Surrogate-model predictions

We ran ML-estimated r2SCAN+rVV10 on P-3m1 Ta₂C(10-10)/I4/mmm NbPd₃(001) and found that its work of separation is 5.74 J/m².

We ran ML-estimated r2SCAN+rVV10 on P2₁/m MoTe₂(001)/Immm LiC(011) (remark: this method failed a lab check: work of separation) and found that its work of separation is 0.33 J/m².

We ran ML-estimated r2SCAN+rVV10 on P4/mmm TiAl(101)/Pm-3m TiRe(111) and found that its work of separation is 4.51 J/m².

When Cmce BaB₂Se₆(001)/Pnma YScO₃(001) is calculated with ML-estimated r2SCAN+rVV10, the work of separation is 0.51 J/m².

We ran ML-estimated r2SCAN+rVV10 on Pmmn Cu₃Ge(001)/I4/mcm Hf₂Si(211) and found that its work of separation is 3.3 J/m².

We ran ML-estimated r2SCAN+rVV10 on Pm-3n V₃Sb(110)/Pnma ScAlO₃(100) (remark: this method failed a lab check: work of separation) and found that its work of separation is 2.72 J/m².

We ran ML-estimated r2SCAN+rVV10 on a Mg(0001)/C-ended Ti₃AlC(111) stack (remark: this method has passed no lab check, and failed one on pairs that react) and found that its work of separation is 2.53 J/m².

When a Bi(0001)/TiN(110) stack is calculated with ML-estimated r2SCAN+rVV10 (remark: this method has passed no lab check, and failed one on pairs that react), the work of separation is 1.02 J/m².

We ran ML-estimated r2SCAN+rVV10 on Fm-3m ScSe(100) on Amm2 KNbO3(100) (remark: this method failed a lab check: work of separation) and found that its work of separation is 0.69 J/m².

We ran ML-estimated r2SCAN+rVV10 on Fm-3m Na₂S(111)/Fm-3m CaF₂(111) and found that its work of separation is 0.29 J/m².

We ran ML-estimated r2SCAN+rVV10 on P6/mmm YB₂(10-10)/I4/mmm Pt₂Si(100) and found that its work of separation is 3.99 J/m².

We ran ML-estimated r2SCAN+rVV10 on P6₃/mmc Pt₂Si₃(10-10)/P4₃2₁2 Cu₂S(101) (remark: this method failed a lab check: work of separation) and found that its work of separation is 1.61 J/m².

We ran ML-estimated r2SCAN+rVV10 on Cmcm NbB(001)/Cmcm TiSi₂(001) and found that its work of separation is 3.28 J/m².

When I4₁/amd Mo₂N(001)/Fd-3m ZrMo₂(100) is calculated with ML-estimated r2SCAN+rVV10, the work of separation is 3.78 J/m².

We ran ML-estimated r2SCAN+rVV10 on Pnma ZrPtGe(001)/Immm RbO(011) (remark: this method failed a lab check: work of separation) and found that its work of separation is 0.6 J/m².

We ran ML-estimated r2SCAN+rVV10 on P4/mmm TaRu(111)/Fm-3m Ac(110) and found that its work of separation is 3.49 J/m².

When P2₁/m HfTe₃(001)/Pnma SrHfO₃(010) is calculated with ML-estimated r2SCAN+rVV10 (remark: this method failed a lab check: work of separation), the work of separation is 0.57 J/m².

When P63/mmc V2AlC(0001) on Pm-3m YbPd(110) is calculated with ML-estimated r2SCAN+rVV10, the work of separation is 3.05 J/m².

We ran ML-estimated r2SCAN+rVV10 on Fm-3m Ar(110)/Pnnm CaCl₂(110) and found that its work of separation is 0.12 J/m².

We ran ML-estimated r2SCAN+rVV10 on a Li(110)/Co-ended CoSi(111) stack (remark: this method has passed no lab check, and failed one on pairs that react) and found that its work of separation is 2.34 J/m².

When P213 CoSi(111) on P-31m SrSb2O6(11-20) is calculated with ML-estimated r2SCAN+rVV10 (remark: this method failed a lab check: work of separation), the work of separation is 2.4 J/m².

When Pm-3m NbIr3(110) on I41/a CaZnF4(101) is calculated with ML-estimated r2SCAN+rVV10 (remark: this method failed a lab check: work of separation), the work of separation is 1.82 J/m².

When Fddd TiGe₂(010)/P6₃/mmc MgMoN₂(0001) is calculated with ML-estimated r2SCAN+rVV10 (remark: this method failed a lab check: work of separation), the work of separation is 1.7 J/m².

We ran ML-estimated r2SCAN+rVV10 on P-4m2 HgCdTe₂(001) [zincblende (100)]/P4₂/ncm AuBr(001) and found that its work of separation is 0.19 J/m².

When Cmcm CaTi₂O₄(021)/R-3m NaInS₂(10-11) is calculated with ML-estimated r2SCAN+rVV10 (remark: this method failed a lab check: work of separation), the work of separation is 2.11 J/m².

We ran ML-estimated r2SCAN+rVV10 on I4/m Zr₅Te₄(110)/Fd-3m ZrW₂(100) and found that its work of separation is 2.31 J/m².

When Pm-3m TmTl(111) on Pbcn Mo2C(010) is calculated with ML-estimated r2SCAN+rVV10, the work of separation is 3.3 J/m².

We ran ML-estimated r2SCAN+rVV10 on Li(110) on Si2N2O(110) (sinoite structure) (remark: this method failed its lab check) and found that its work of separation is 2.36 J/m².

When P-6m2 ZrTe(10-10) on Pm-3n Mo3Ge(100) is calculated with ML-estimated r2SCAN+rVV10, the work of separation is 1.73 J/m².

When Fm-3m Li₃Sb(100)/P4₃2₁2 Y₂Ge₂O₇(001) is calculated with ML-estimated r2SCAN+rVV10, the work of separation is 1.51 J/m².

We ran ML-estimated r2SCAN+rVV10 on Fm-3m HfC(100)/I4/mmm WSi₂(110) and found that its work of separation is 2.84 J/m².

When P6₂22 TaGe₂(10-10)/Pnna BiTaO₄(110) is calculated with ML-estimated r2SCAN+rVV10 (remark: this method failed a lab check: work of separation), the work of separation is 1.95 J/m².